monoclinic La4N2Se2S (C2/m, #12) (absolute temperature 300 K) was studied in ML-r2SCAN meta-GGA, where its lattice thermal conductivity κ_pure of isotopically pure material equals 3.8 W/mK.
rhombohedral CaNi2TeO6 (R3, #146) (absolute temperature 300 K) was studied in ML-r²SCAN+U, where its lattice thermal conductivity κ_pure of isotopically pure material equals 7.7 W/mK.
Within ML-r²SCAN+rVV10, rhombohedral YInOSe (R3m, #160) (absolute temperature 300 K) is found to have a lattice thermal conductivity κ_pure of isotopically pure material of 2.26 W/mK.
Within ML-r2SCAN meta-GGA, orthorhombic Sr2Bi2O5 (Ima2, #46) (absolute temperature 300 K) is found to have a lattice thermal conductivity κ_pure of isotopically pure material of 1.47 W/mK.